Surrogate-model predictions

HfO2 (No. 29), V_Hf–P_O complex by ML-hybrid DFT (HSE06) (remark: shallow levels aren't counted) => ε(3-/5-) − Ev 3.8 eV